Learned estimates of DFT results for known or invented materials (not calculations):

We ran ML-r²SCAN with HSE06 band edges on Ca2In on 6H-SiC(000-1) (remark: this method failed a lab check) and found that its electron barrier is 2.11 eV.